Approximate values from a learned model (not calculations):

At the ML model of the study of a defect (r2SCAN+rVV10, against HSE06's band edges) level, the iridium interstitial in In$_4$CdAs$_4$Se [No. 160] (remark: further charges may be stable) shows a defect's formation energy in mid-gap, under the growth that favours it of 2.97 eV.